Ag2 O15 Se4 W2 (#15)
functional: ML-r2SCAN meta-GGA
33 component of the elastic stiffness tensor in Voigt notation: 65 GPa

ScCrMn (I212121)
functional: ML-r2SCAN meta-GGA
33 component of the elastic stiffness tensor in Voigt notation: 126 GPa

AlAuBi2 (Cmcm)
functional: ML-r2SCAN meta-GGA
33 component of the elastic stiffness tensor in Voigt notation: 78 GPa

PbMg3O7 (P21)
functional: ML-r2SCAN+U
33 component of the elastic stiffness tensor in Voigt notation: 208 GPa

Al5 B6 Ir10 Sc6 Ta3 (#5)
functional: ML-r2SCAN meta-GGA
33 component of the elastic stiffness tensor in Voigt notation: 354 GPa

Ag1 Au2 Sr2 Zn2 (#12)
functional: ML-r2SCAN meta-GGA
33 component of the elastic stiffness tensor in Voigt notation: 73 GPa

MnTiSiO5 (P-1)
functional: ML-r2SCAN+U
33 component of the elastic stiffness tensor in Voigt notation: 236 GPa

MgPtAl2 (Cmcm)
functional: ML-r2SCAN meta-GGA
33 component of the elastic stiffness tensor in Voigt notation: 157 GPa

O6 Si1 Sr2 Ti1 (#146)
functional: ML-r2SCAN meta-GGA
33 component of the elastic stiffness tensor in Voigt notation: 225 GPa

Ba2 Ga11 La1 O20 (#8)
functional: ML-r2SCAN meta-GGA
33 component of the elastic stiffness tensor in Voigt notation: 187 GPa

Al1 Ca2 Ir3 Si4 (#115)
functional: ML-r2SCAN meta-GGA
33 component of the elastic stiffness tensor in Voigt notation: 214 GPa

B2 Ni13 Zr3 (#191)
functional: ML-r2SCAN meta-GGA
33 component of the elastic stiffness tensor in Voigt notation: 364 GPa

B2 Co3 Fe1 (#42)
functional: ML-r2SCAN meta-GGA
33 component of the elastic stiffness tensor in Voigt notation: 425 GPa

Al8 Pd4 Zn1 (#139)
functional: ML-r2SCAN meta-GGA
33 component of the elastic stiffness tensor in Voigt notation: 234 GPa

Rb2MnS2 (Ibam)
functional: ML-r2SCAN+rVV10
33 component of the elastic stiffness tensor in Voigt notation: 61 GPa

Cu1 O8 Tb1 W2 (#2)
functional: ML-r2SCAN meta-GGA
33 component of the elastic stiffness tensor in Voigt notation: 162 GPa

Cr1 Zn15 (#187)
functional: ML-r2SCAN meta-GGA
33 component of the elastic stiffness tensor in Voigt notation: 136 GPa

As6 Ba1 O18 Tc1 (#5)
functional: ML-r2SCAN+U
33 component of the elastic stiffness tensor in Voigt notation: 82 GPa

Sb2Si2O8(SO4) (Cc)
functional: ML-r2SCAN meta-GGA
33 component of the elastic stiffness tensor in Voigt notation: 132 GPa

C1 La3 N5 Zn1 (#146)
functional: ML-r2SCAN meta-GGA
33 component of the elastic stiffness tensor in Voigt notation: 173 GPa

Fe1 Gd1 Pt6 (#123)
functional: ML-r2SCAN meta-GGA
33 component of the elastic stiffness tensor in Voigt notation: 286 GPa

Ge1 O5 Y2 (#15)
functional: ML-r2SCAN meta-GGA
33 component of the elastic stiffness tensor in Voigt notation: 167 GPa

As4 S1 Sr5 (#139)
functional: ML-r2SCAN meta-GGA
33 component of the elastic stiffness tensor in Voigt notation: 97 GPa

As1 Co4 P3 (#25)
functional: ML-r2SCAN meta-GGA
33 component of the elastic stiffness tensor in Voigt notation: 312 GPa

Mn3 O14 P4 Sr2 (#2)
functional: ML-r2SCAN+U
33 component of the elastic stiffness tensor in Voigt notation: 132 GPa

Hg1 La2 (#189)
functional: ML-r2SCAN meta-GGA
33 component of the elastic stiffness tensor in Voigt notation: 59 GPa

S3 Si2 (#2)
functional: ML-r2SCAN meta-GGA
33 component of the elastic stiffness tensor in Voigt notation: 29 GPa

Ge3 La2 Pt1 (#69)
functional: ML-r2SCAN meta-GGA
33 component of the elastic stiffness tensor in Voigt notation: 180 GPa

La4 O9 Sn2 (#166)
functional: ML-r2SCAN meta-GGA
33 component of the elastic stiffness tensor in Voigt notation: 140 GPa

Ag1 Al4 As1 Pd2 Y3 (#38)
functional: ML-r2SCAN meta-GGA
33 component of the elastic stiffness tensor in Voigt notation: 169 GPa

Bi1 Fe1 S3 (#160)
functional: ML-r2SCAN+U
33 component of the elastic stiffness tensor in Voigt notation: 43 GPa

Nb1 Os3 Si4 Ta3 W1 (#51)
functional: ML-r2SCAN meta-GGA
33 component of the elastic stiffness tensor in Voigt notation: 442 GPa